Surrogate-model predictions

{"formula": "c-Si", "case": "Mg–vacancy pair (V_{Si}–Mg_{Si})", "xc": "estimated HSE06", "binding energy Eb (positive means attraction) for Mg_{Si}^× + V_{Si}^× ⇌ (Mg_{Si}–V_{Si})^× [eV]": 2.76}
{"formula": "ordered Hf0.5Zr0.5O2", "sg": "No. 7", "case": "vacancy–K defect pair (V_{O}–K_{Zr}), alloy in an ordered configuration", "xc": "estimated HSE06", "binding energy Eb (positive means attraction) for Fermi level in the middle of the gap [eV]": 2.61}